Crystal & Space group & System & Functional & Remark & Result \\
\hline
amorphous Sb68Se32 & - & - & ML-r²SCAN+rVV10 & a learned potential made the glass & modulus of elasticity in tension 27.0 GPa \\
(01-18) rhombohedral C1 F7 N1 O1 surface & R3m & from the bulk band edges & ML-r²SCAN+rVV10 & - & E_vac − E_VBM 9.35 eV \\
orthorhombic Co1 Cu1 Ir1 S4 & Imma & - & ML-r²SCAN & - & compression modulus 125 GPa \\
(210) orthorhombic As1 Ga1 Te1 Zn1 surface & Pmn21 & - & ML-r²SCAN & - & E_vac − E_VBM 5.28 eV \\
(110) cubic Fe1 Ru1 Ti1 Zn1 surface & F-43m & - & ML-RPBE & - & OH adsorption energy (RPBE) -1.13 eV \\
cubic Ag3 Au2 Ba6 Ca12 Ir1 & F-43m & - & ML-r²SCAN & - & compression modulus 20.8 GPa \\
Mg3(BO3)2 & Pnnm & Co on Mg's site & ML-r²SCAN with HSE06 band edges & further charges may be stable & (0/-1) level relative to the valence band maximum 5.59 eV \\
Y9Mg11Zn3Pd8Pt8 & P-62m & - & ML-r²SCAN & - & rigidity modulus 29.4 GPa \\
monoclinic Hf5 Mg3 Mo2 N10 & C2/m & neutral vacancy on the N sublattice, N-rich growth conditions & ML-r²SCAN & - & defect formation enthalpy ΔHf 2.54 eV \\
Ge(100) [Fd-3m]/InTaO4(110) [P2/c] interface & - & - & ML-r²SCAN+rVV10 with HSE06 band edges & - & valence band step from InTaO4 to Ge 3.89 eV \\
C & Fd-3m & interstitial Zn, in the growth that favours it most & ML-r²SCAN with HSE06 band edges & further charges may be stable & formation energy (EF = Eg/2) 8.67 eV \\
(112) tetragonal ordered GaSb0.5As0.5 surface & P-4m2 & - & ML-RPBE & - & RPBE adsorption energy of O 0.80 eV \\
monolayer InSe on Ag(111) & - & - & ML-r²SCAN+rVV10 with HSE06 band edges & this method failed a lab check & φBn 0.14 eV \\
GeSe2 & I41/acd & Al on Ge's site & ML-HSE & further charges may be stable & (0/-1) level relative to the valence band maximum 0.46 eV \\
tetragonal ordered Ba0.2Ca0.8O & P4/n & - & ML-HSEsol & - & low-frequency dielectric constant 19.3 \\
Sb(0001) [R-3m] on Ba2Bi2O5(100) [P21/c] & - & - & ML-r²SCAN+rVV10 with HSE06 band edges & this method failed a lab check & φBn 0.56 eV \\